Machine-learning estimates, not calculations

Q: What does surrogate r2SCAN+rVV10 give for a Pa-3 PdAs2(111)/F-43m InAs(111)A junction (remark: this method failed a lab check: work of separation)?
A: The work of separation is 1.62 J m⁻².

Task: estimate the surrogate r2SCAN+rVV10 result for a R-3m KLaTe2(0001)/Pnma BaCu2S2(001) junction.
Answer: work of separation 0.74 J m⁻²